Surrogate-model predictions

surrogate HSE06 gives Br on O's site next to C on O's site in rock-salt MgO (remark: shallow levels aren't counted) a ε(+3/+1) above the valence band maximum of 1.92 eV.
ML-predicted HSE06 gives a complex of phosphorus at an arsenic site and silicon substituting for arsenic in zinc-blende GaAs a binding energy for all-neutral constituents of 0.02 eV.
ML-estimated HSE06 gives the N_O substitutional defect directly beside Sn substituting for Hf in m-HfO2 (remark: shallow levels aren't counted) a +4/+3 transition level relative to the CBM (downward) of 4.61 eV.
ML-predicted HSE06 predicts that Ag on Si's site next to Cl on Si's site in c-Si (remark: shallow levels aren't counted) has a transition level below conduction band (0/-1) of 0.02 eV.
ML-predicted HSE06 predicts that Be on Al's site next to Ge on Al's site in alpha-Al2O3 (R-3c) (remark: shallow levels aren't counted) has a +2/+1 thermodynamic level (from VBM) of 0.46 eV.
ML-predicted HSE06 gives substitutional Sn on the Ga sublattice beside substitutional As on the Ga sublattice in zinc-blende GaP an equilibrium binding energy at the conduction band's bottom of 0.18 eV.
ML-estimated HSE06 gives boron substituting for silicon paired with a Mg_Hf substitution in zircon-type HfSiO4 (remark: shallow levels aren't counted) a -2/-3 charge-state transition energy above the VBM of 2.31 eV.
ML-estimated HSE06 predicts that the 1NN complex of the B-on-Si substitution with one Si atom in an interstitial position in zinc-blende SiGe (F-43m) (an ordered alloy) has a binding energy for B_Si(-1) + Si_i(0) → B_Si–Si_i(-1) of 0.64 eV.
surrogate HSE06 predicts that a complex of a vacant Ga site and an extra, interstitial Mn atom in zinc-blende GaSb (F-43m) (remark: shallow levels aren't counted) has a transition level above valence band (-1/-2) of 0.68 eV.
surrogate HSE06 predicts that Ti replacing a Ga atom beside C substituting for Ga in β-Ga2O3 has a binding energy of the pair in charge state +2 of 0.07 eV.
estimated r2SCAN predicts that K migration by the vacancy mechanism in InP (F-43m) (zinc-blende, on In's site, paired with a vacancy of In, charge -5) has an energy barrier for diffusion (excluding formation) of 2.02 eV.
ML-predicted HSE06 gives a single As vacancy immediately neighbouring a single H interstitial in zinc-blende AlAs a binding energy associated with v_As(0) + H_i(-1) → v_As–H_i(-1) of 1.53 eV.
ML-HSE06 predicts that Hf on Cu's site next to interstitial H in Cu2O (Pn-3m) has a complex binding energy for total charge 0 of 1.17 eV.
ML-predicted HSE06 gives Mo occupying one La site adjacent to Cl substituting for O in hexagonal La2O3 (P-3m1) (remark: shallow levels aren't counted) an energy of the 0/-1 transition above the valence band top of 4.44 eV.
ML-HSE06 predicts that the Lu_B-Nb_B pair in cubic BN (remark: shallow levels aren't counted) has a +1/0 thermodynamic level (from VBM) of 3.72 eV.
ML-predicted HSE06 predicts that a complex of a Ca atom occupying a Zr site and a W_Zr substitution in monoclinic ZrO2 has a reaction energy gain for Ca_Zr(0) + W_Zr(+2) → Ca_Zr–W_Zr(+2) of 0.34 eV.